CaTiVSn4Ru (P4mm) was studied in ML-r2SCAN (remark: without LO-TO splitting), where its highest Γ-point phonon frequency equals 272 cm⁻¹.

CsRbSe (Pnma) was studied in ML-r2SCAN+rVV10 (remark: without LO-TO splitting), where its highest Γ-point phonon frequency equals 123 cm⁻¹.

Within ML-r2SCAN, Zr4AlFe2Pt25 (P4/m) (remark: without LO-TO splitting) is found to have a highest Γ-point phonon frequency of 240 cm⁻¹.

Within ML-r2SCAN+rVV10, Cs3GdAs2S8 (C2/c) (remark: without LO-TO splitting) is found to have a highest Γ-point phonon frequency of 455 cm⁻¹.

MgCdZn2S4 (I-42m) was studied in ML-r2SCAN (remark: without LO-TO splitting), where its highest Γ-point phonon frequency equals 360 cm⁻¹.

K2Mg2(SO4)3 (sulfate of potash magnesia) (P2_13) was studied in ML-HSE06 (remark: without LO-TO splitting), where its highest Γ-point phonon frequency equals 1264 cm⁻¹.

Within ML-r2SCAN, Rh3VTe4 (P-43m) (remark: without LO-TO splitting) is found to have a highest Γ-point phonon frequency of 271 cm⁻¹.

KHfIn2F9 (P-1) was studied in ML-r2SCAN (remark: without LO-TO splitting), where its highest Γ-point phonon frequency equals 594 cm⁻¹.

CaGe(AsO4)2 (C2/c) was studied in ML-r2SCAN (remark: without LO-TO splitting), where its highest Γ-point phonon frequency equals 953 cm⁻¹.

Within ML-r2SCAN, KIr2O6 (P-31m) (remark: without LO-TO splitting) is found to have a highest Γ-point phonon frequency of 658 cm⁻¹.

Ba3PaTl5P2Se13 (C2/m) was studied in ML-r2SCAN+rVV10 (remark: without LO-TO splitting), where its highest Γ-point phonon frequency equals 410 cm⁻¹.

Within ML-HSE06, Si2Ag6GeO9 (P-1) (remark: without LO-TO splitting) is found to have a highest Γ-point phonon frequency of 1005 cm⁻¹.